Task: estimate the ML-r2SCAN+rVV10 result for a CaF2 (110)/ZrSiO4 (100) junction (remark: this method failed a lab check).
Answer: work of separation 1.02 J/m²

Q: What does ML-r2SCAN+rVV10 give for a TaSi2 (0001)/tetragonal MoO2 (100) junction, fit 2 (remark: this method failed a lab check)?
A: The work of separation is 2.13 J/m².

Q: What does ML-r2SCAN+rVV10 give for a LiNbO2 (0001)/NdOCl (001) junction, fit 2 (remark: this method failed a lab check)?
A: The work of separation is 0.39 J/m².

Q: What does ML-r2SCAN+rVV10 give for Im-3m K(110) on P6/mmm YbSi2(10-11), fit 3 (remark: this method failed a lab check)?
A: The work of separation is 0.79 J/m².

Task: estimate the ML-r2SCAN+rVV10 result for a CaBr2 (010)/MgH2 (110) junction (remark: this method failed a lab check).
Answer: work of separation 0.54 J/m²

Q: What does ML-r2SCAN+rVV10 give for a CaGeN2 (110)/Ga2Se3 (010) junction (remark: this method failed a lab check)?
A: The work of separation is 1.17 J/m².

Q: What does ML-r2SCAN+rVV10 give for P42/mnm SnO2(110) on Pa-3 RuTe2(100) (remark: this method failed a lab check)?
A: The work of separation is 1.08 J/m².

Q: What does ML-r2SCAN+rVV10 give for an As (0001)/RbTbSe2 (11-20) junction, fit 2 (remark: this method failed a lab check)?
A: The work of separation is 0.31 J/m².

Q: What does ML-r2SCAN+rVV10 give for Ibam V6Si5(110) on P-3m1 ZrSe2(0001) (remark: this method failed a lab check)?
A: The work of separation is 1.00 J/m².

Task: estimate the ML-r2SCAN+rVV10 result for a TiTc (110)/Y2GdO2 (103) [I4/mmm] junction (remark: this method failed a lab check).
Answer: work of separation 2.62 J/m²

Q: What does ML-r2SCAN+rVV10 give for a Th (100)/Bi2SiO5 (100) junction (remark: this method failed a lab check)?
A: The work of separation is 3.96 J/m².

Q: What does ML-r2SCAN+rVV10 give for F-43m YNiBi(110) on Pm-3m ScF3(110) (remark: this method failed a lab check)?
A: The work of separation is 1.07 J/m².